Estimates, from a fitted model

# ML-estimated index of refraction; ML-estimated thermal conductivity [W/(m K)]
ZrOs3O8 = 2.0 15
Ca2GeAs2 = 3.5 1.7
FeH4Cl2O1.98S0.02 = 1.7 1.9
NaBSi2O6 = 1.6 3.3
KAlVAs2HO9 = 1.7 1.9
Sr2Zn2Sb2O = 3.4 1.4
SrLi2GeO4 = 1.7 3.5
KDy(WO4)2 = 2.0 2.9
NaYb(GeO3)2 = 1.7 4.5
Ho2CuNiO5 = 2.1 2.9
Cu2NI4 (I-42m) = 2.9 1.0
Ag3TaSe4 = 2.4 1.0
NaFe(SeO3)2 = 1.9 2.4
NaCe6ClO12 = 2.2 4.0
RbBaBr3 = 1.7 0.74
K0.94Rb0.06AlS2O8 = 1.5 2.9
AlH2PbS2F3 = 2.0 1.2
NaMnIn2O7 = 2.2 2.4
LiTcO4 = 2.0 2.8
ScSe2 = 3.5 2.6
K0.99Cs0.01ClO3 = 1.5 1.3
CaHfSi2O7 = 1.7 4.0
F6InLi3 = 1.4 2.8
Pb2SnCl2O3 = 2.2 1.2
RbH4ClO2 = 1.5 1.2
Nd0.2Y1.8O3 = 1.9 6.2
KCu2BO3F2 (R32) = 1.7 2.4
CeWO5 = 2.2 3.0
Hg0.0986Zn0.8874Te0.755Sb0.259 = 3.2 1.6
ZnCrS4 = 3.0 2.7
FePbI2O2F3 (P-1) = 2.3 1.2
SrFe(GeS3)2 (C2/c) = 2.4 1.2